Rough figures, taken from calculations and perturbed at random.

Property: metastable transition level above valence band (+2/+1); system: a nearest-neighbor v(Sb)–Be(Ga) pair in zinc blende GaSb (No. 216); approximate hybrid DFT (HSE06) value: 0.39 eV.
With approximate hybrid DFT (HSE06), the metastable transition level above valence band (+1/0) for a nearest-neighbor Si(Al)–Hf(Al) pair in theta-Al2O3 is 4.54 eV.
System: a nearest-neighbor O(i)–Si(Hf) pair in HfO2 (hafnium oxide) (No. 29); functional: approximate DFT (r2SCAN); metastable transition level above valence band (-2/-3): about 4.4 eV.
The predicted metastable transition level above valence band (-1/-2) for B on Mg's site next to N on O's site in MgO (Fm-3m), using approximate hybrid DFT (HSE06), is about 6.00 eV.
Approximate DFT (r2SCAN) metastable transition level above valence band (+1/0) for Al on Hf's site next to S on O's site in monoclinic HfO2 (P21/c) (remark: a level of Al_Hf–S_O may be missing): about 2.22 eV.
Result for a nearest-neighbor La(Zr)–C(O) pair in monoclinic ZrO2 (No. 14), approximate hybrid DFT (HSE06) level, metastable transition level above valence band (+1/0): about 2.6 eV.
Q: What is the approximate hybrid DFT (HSE06) metastable transition level above valence band (-2/-3) for a nearest-neighbor v(La)–Ca(La) pair in rhombohedral LaAlO3 (No. 167)? A: 0.55 eV.
The value we adopt for the approximate DFT (r2SCAN) metastable transition level above valence band (-1/-2) of a nearest-neighbor H(i)–v(Zr) pair in ZrSiO4 (No. 141) is 0.86 eV.
If you need the metastable transition level above valence band (+3/+2) for a nearest-neighbor H(i)–v(O) pair in A-La2O3, approximate hybrid DFT (HSE06) gives about 3.2 eV.
The approximate hybrid DFT (HSE06) value of the metastable transition level above valence band (0/-1) for a nearest-neighbor N(O)–N(O) pair in anatase (TiO2) (remark: a level of N_O–N_O may be missing) is about 3.10 eV.
Note that the approximate PBE0 metastable transition level above valence band (-1/-2) for a nearest-neighbor H(i)–v(O) pair in α-Al2O3 (No. 167) is about 8.0 eV.
Estimated metastable transition level above valence band (+2/+1) for Ge on La's site next to interstitial H in hexagonal La2O3 (P-3m1) (approximate DFT (r2SCAN)): 2.35 eV.
Property: metastable transition level above valence band (+1/0); system: a nearest-neighbor v(N)–Al(Si) pair in beta-Si3N4; approximate hybrid DFT (HSE06) value: 1.23 eV.
For the metastable transition level above valence band (+1/0) of a nearest-neighbor H(i)–Y(Ca) pair in CaF2 (calcium fluoride) (No. 225), approximate DFT (r2SCAN) yields about 4.16 eV.
Our approximate DFT (r2SCAN) estimate of the metastable transition level above valence band (+1/0) for a nearest-neighbor v(O)–C(O) pair in ordered Hf0.5Zr0.5O2 (No. 7, modeled as an ordered alloy) is about 2.63 eV.
Approximate hybrid DFT (HSE06) predicts the metastable transition level above valence band (-1/-2) for a nearest-neighbor Na(Mg)–Ga(Mg) pair in rock salt MgO to be 5.9 eV.
